crystal  space group  method  result
tetragonal BiInO₄  P4̄2₁m  ML-r²SCAN  Young's modulus 165 GPa
orthorhombic Ca₂Ni₃Sn₂  Pmma  ML-r²SCAN  ε2^inter(5 eV) 5.93
hexagonal NaIr₃B  P6/mmm  ML-r²SCAN  ratio of bulk to shear moduli (K/G) 2.72
monoclinic Sc₁₀Sb₆TeO  C2/m  ML-r²SCAN  Young's modulus 107 GPa